| crystal | space group | theory | ρλ product along the least favorable axis [×10⁻¹⁶ Ω m²] |
|---|---|---|---|
| IrCu₂O₄ | No. 74 | ML-DFT-r2SCAN | 113 |
| TiMn₂B₆ | No. 123 | ML-DFT-r2SCAN | 35.3 |
| PdAuIn4 | P4/mmm | ML-DFT-r2SCAN | 11.7 |
| Pt₂In₉Sc₉Mg₄ | No. 194 | ML-DFT-r2SCAN | 42.7 |